Surrogate-model predictions

| crystal | theory | remark | work per unit area to separate the interface into two free surfaces [J/m^2] |
|---|---|---|---|
| LaZn(110)/TiRe(110) | ML-predicted r²SCAN+rVV10 | - | 3.17 |
| TiC(100)/Tb(0001) | ML-predicted r²SCAN+rVV10 | - | 2.8 |
| Pm-3n Nb3Ge(100) on Cmcm ZrSi(010) | ML-predicted r²SCAN+rVV10 | - | 3.93 |
| Rh2P(111)/Al(100) | ML-predicted r²SCAN+rVV10 | - | 3.11 |
| Bi4Si3O12(110)/BaMg2P2(10-11) | ML-predicted r²SCAN+rVV10 | - | 0.91 |
| DyH2(110)/BaSnO3(110) | ML-predicted r²SCAN+rVV10 | this method failed a lab check: work of separation | 2.15 |
| AuSn(0001)/PmPo(100) | ML-predicted r²SCAN+rVV10 | - | 1.44 |
| NbRh3(111)/ZrSe2(0001) | ML-predicted r²SCAN+rVV10 | this method failed a lab check: work of separation | 1.69 |